# ML estimates for real and hypothetical materials (not simulated directly)

formula  space group  method  shear modulus [GPa]
Ta9CoSi4  No. 62  ML-r2SCAN  123